Task: estimate the ML-r2SCAN meta-GGA result for ordered Hf2.5Zr0.5Nb2 (P4/mmm).
Answer: volume 21 Å³/atom

Task: estimate the ML-r2SCAN+rVV10 and r2SCAN result for As2OS2 (P21/c).
Answer: Eb (hole polaron) 52 meV

Task: estimate the ML-r2SCAN+rVV10 result for the sodium bromide (100)/silicon(110) interface, coincidence cell 3.
Answer: minimum interfacial distance 2.5 angstrom

Q: What does ML-r2SCAN meta-GGA give for Ca4Cd3Pb (I4/mmm)?
A: The Im ε_inter at ħω = 1 eV is 21.

Q: What does ML-r2SCAN meta-GGA give for BeCuO2 (R-3m)?
A: The max. polar LO freq. is 910 cm-1.

Task: estimate the ML-r2SCAN+rVV10 shifted to the HSE06 gap result for BaSrAsCl (R3m).
Answer: energy at which direct absorption first reaches 1 per micrometre 1.9 eV

Q: What does ML-r2SCAN meta-GGA give for CaCu12 (I4/mmm)?
A: The unscreened Drude plasma frequency ħω_p is 5.8 eV.

Task: estimate the ML-r2SCAN meta-GGA result for Mn2GeS4 (Fd-3m).
Answer: Im ε_inter at ħω = 3 eV 4.9

Task: estimate the ML-r2SCAN and r2SCAN+rVV10 result for C12H12F4O8Ca (P-1).
Answer: max. polar LO freq. 3482 cm-1

Task: estimate the ML-r2SCAN+rVV10 result for the PZT 50/50 (110) [perovskite (100)]/beryllium oxide (11-20) interface.
Answer: interfacial dipole -1.1 eV

Task: estimate the ML-r2SCAN+rVV10 result for Ba2Sb2Te3 (R-3m).
Answer: cohesive energy 3.6 eV/atom

Task: estimate the ML-r2SCAN meta-GGA result for a neutral vacant oxygen site (Va_O) in ordered Sr3.5Ca0.5Al6O13 (I-43m) (oxygen chemical potential at its upper limit).
Answer: unrelaxed formation energy E_f 7 eV

Task: estimate the ML-r2SCAN+U and HSE06 result for NiFe2(As2O7)2 (P21/c).
Answer: max. polar LO freq. 985 cm-1

Task: estimate the ML-r2SCAN meta-GGA result for Al12Si6Bi (R-3m).
Answer: estimated band gap including spin-orbit coupling 0.0 eV

Q: What does ML-r2SCAN meta-GGA give for Nb2Ru5Si (Pbam)?
A: The volume-normalized absorption cross section of a small nanosphere in water (700–1350 nm) is 3.6 μm²/μm³.

Task: estimate the ML-r2SCAN meta-GGA result for Ca3Al3Ga12Bi5O33 (C2/m).
Answer: rate of change of the band gap with pressure -4 meV/GPa

Task: estimate the ML-r2SCAN+rVV10 and r2SCAN result for Sr2B2Se5 (P1).
Answer: mean LO phonon frequency ωLO 19 meV

Q: What does ML-r2SCAN meta-GGA give for Sc3AgC (P4/mbm)?
A: The dip reflectance is 39 %.

Task: estimate the ML-r2SCAN meta-GGA result for Cs3PdRu3O14 (P1).
Answer: gap to the next-higher conduction band in the same spin channel 0.1 eV

Task: estimate the ML-r2SCAN meta-GGA result for Sc9VFe8O27 (P-3m1).
Answer: largest site-resolved magnetic moment 3.8 μ_B

Q: What does ML-r2SCAN meta-GGA give for SrHfCrSiPd9 (P-31m)?
A: The ratio of bulk modulus to shear modulus is 2.9.

Q: What does ML-r2SCAN+rVV10 shifted to the HSE06 gap give for H22C18BrN2O4F3 (C2/m)?
A: The index of refraction at 589 nm is 1.7.

Task: estimate the ML-r2SCAN meta-GGA result for Hf2MgN (P63/mmc).
Answer: average sound speed v_avg 3.1 km/s

Task: estimate the ML-r2SCAN with HSE06 band edges result for β-Ga2O3(001) covered by PtPb4 (remark: this method failed a lab check).
Answer: Schottky barrier Φp 3.4 eV